ML-r2SCAN meta-GGA predicts that Sr5Hf3Si12N22 in Pnma, No. 62 has an electron effective mass of 1.7 m0.
ML-r2SCAN meta-GGA predicts that O3Ag7 in Cmmm, No. 65 has an estimated band gap of 0.0 eV.
ML-r²SCAN with HSE06's shift gives Sr0.4Si0.32Al0.28Ox glass (remark: a learned potential made the glass; this method failed a lab check) an estimated Tauc gap of 5.8 eV.
ML-r2SCAN meta-GGA gives Ag2F in P-3m1 an intrinsic resistivity at 300 K of 13 micro-ohm cm.
ML-r²SCAN with HSE06's shift predicts that silicon aluminum zirconium oxynitride glass (Si0.75Al0.14Zr0.11O0.493N0.958) (remark: a learned potential made the glass; this method failed a lab check) has an estimated Tauc gap of 3.7 eV.
ML-r2SCAN meta-GGA gives ScZr2Au6 in R-3m a free-carrier plasma frequency of 3.5 eV.
ML-HSE06, on the structure from r²SCAN+rVV10 gives Ti(TeO3)2 in P2_1/c, No. 14 an optical dielectric constant ε∞ calculated with HSE06 of 4.3.
ML-r²SCAN+rVV10 predicts that Hf0.62Lu0.26Ga0.12Ox glass (remark: a learned potential made the glass) has an E_form of -3.6 eV atom⁻¹.
ML-r2SCAN meta-GGA predicts that a neutral Rh monovacancy in Rh3IrGa4 in P4/mmm, No. 123 (Rh-rich) has an E_f of 0.7 eV.
ML-r2SCAN meta-GGA predicts that AlCrSi in Pnma, No. 62 has a formation energy per atom of -0.1 eV atom⁻¹.
ML-r2SCAN meta-GGA predicts that MgCd4O5 in I4/m, No. 87 has a static dielectric constant of 22.
ML-r²SCAN+rVV10 gives silicon boron aluminum oxynitride glass (Si0.55B0.39Al0.06O0.71N0.71) (remark: a learned potential made the glass) a material density of 2.4 g/cm³.
ML-HSE06 hybrid DFT gives Sr2BeZn3Ni6O12 in Pmn2_1, No. 31 a static dielectric constant of 12.
ML-r²SCAN with hybrid band edges gives an amorphous SnxSi1−xO2 (x = 0.7)/4H-SiC stack (remark: a learned potential made the glass; this method failed a lab check) a ΔEc (Sn0.7Si0.3O2 minus 4H-SiC) of -1.3 eV.
ML-HSE06 hybrid DFT predicts that KIr4Mg3Ge in P4/nmm, No. 129 has an estimated band gap of 0.0 eV.
ML-HSE06 on a learned potential's paths gives Na interstitial migration in NaBiW2O8 (sodium bismuth tungstate) in C2/m, No. 12 (ion charge: 1, path: the easiest) an activation energy for migration of 0.7 eV.
ML-r2SCAN meta-GGA predicts that amorphous Cr53Al29Ti18 oxynitride with 34% N (remark: a learned potential made the glass) has an estimated energy gap including band tails of 1.9 eV.
ML-r²SCAN+rVV10 predicts that the (2-10) surface of Mg2Be3Se4S in P1 has a surface energy γ of 0.6 J/m².
ML-r²SCAN+rVV10 gives PrOBr(001) on a Rb2PtS2(001) substrate (remark: this method failed a lab check) a work per unit area to separate the interface into two free surfaces of 0.2 J/m².
an ML model of a dielectric-dependent hybrid + spin-orbit coupling predicts that K0.5Na0.5TaO3/KTaO3 on KNbO3(001) (remark: this method failed a lab check) has a CBO (KTaO3 − K0.5Na0.5TaO3) of -0.1 eV.
ML-HSE06 hybrid DFT predicts that YSb3S6 in P212121 has an estimated band gap of 1.9 eV.
ML-r2SCAN meta-GGA predicts that the (110) face of KSrBr3 in Pm-3m, No. 221 has a surface energy γ of 0.2 J/m².
ML-r²SCAN+rVV10 predicts that bilayer Na2Hf(OH)6 (remark: this method failed a lab check) has an energy per unit area required to separate the layers of 0.46 J/m².
ML-r2SCAN meta-GGA gives the (310) surface of FePd5Zn8 in F-43m a workfunction of 4.4 eV.
ML-r2SCAN meta-GGA predicts that CaGaGeH in P3m1 (at 300 K) has a lattice thermal conductivity κl in the absence of isotopic disorder of 6 W m⁻¹ K⁻¹.
ML-r²SCAN+U predicts that the Nb_W + W_Nb antisite pair in Ra2NbWO6 in Cm, No. 8 (charge: 0) has a formation energy of a close antisite pair of 0.2 eV.
ML-HSE06 hybrid DFT predicts that the (10-14) face of Mg3Ta4O12F2 in R-3m, No. 166 (from the bulk band edges) has an E_vac − E_VBM of 8.7 eV.
ML-DFT (PBEsol) predicts that the (210) face of Hf2ReGa2 in P4/mbm, No. 127 has a surface energy γ of 2.5 J/m².
ML-r²SCAN+rVV10 with HSE06 band edges gives the LiB3O5(100)/SiO2(110) [I-42d] heterojunction a VBO (LiB3O5 − SiO2) of 0.8 eV.
ML-r2SCAN meta-GGA predicts that the interface between NbPt and amorphous HfO2 (remark: a learned potential made the glass) has an unrelaxed work of separation of 2.9 J/m².
ML-HSE06 hybrid DFT predicts that a F dopant on a Te site in YAgTe2 in P3m1, No. 156 (remark: further charges may be stable) has a transition level ε(0/+) measured from the VBM of 1.4 eV.
ML-r²SCAN+rVV10 with HSE06 band edges predicts that the Y2O3(110)/Cr(110) interface has an n-SBH of 1.6 eV.